Estimates, from a fitted model

# ML-estimated hardness [GPa]
P₀.₄Sn₀.₆ = 1.79
Ta₃C₄ = 24.1
Ti₀.₉₇V₀.₀₃Au₂ = 2.34
Ti1.015S1.6O0.4 = 2.36
Y3Ge3B14 = 18.3
FeRe₃ = 9.1
Sb2Pt5 = 3.17
Tb3PO7 = 8.8